Machine-learning estimates, not calculations

[ML-estimated HSE06] monoclinic HfO2 (space group P21/c), 1NN complex of Sc on the Hf sublattice with the P-on-Hf substitution (remark: shallow levels aren't counted): +1/0 level, VBM-referenced = 0.59 eV
[surrogate r2SCAN] SiC, Bi on interstitial sites carrying total charge +1, 3C: migration barrier = 2.08 eV
[ML-estimated HSE06] m-ZrO2, Ag_Zr-Al_Zr complex: stabilization energy of the pair in Ag_Zr(-3) + Al_Zr(-1) → Ag_Zr–Al_Zr(-4) = -0.03 eV
[estimated HSE06] CuAu-type InGaAs2, K occupying one In site immediately neighbouring the Li_Ga substitutional defect, an ordered alloy: binding energy at E_F = the conduction band's bottom = -0.47 eV